ML-DFT (r2SCAN) gives SiO2/HfO2 (amorphous, oxide dipole layer with Ba/Tm = 50/50) (remark: a learned potential made the glass; this method failed a lab check; the HfO2 is largely crystalline) a ΔVT of -0.888 V.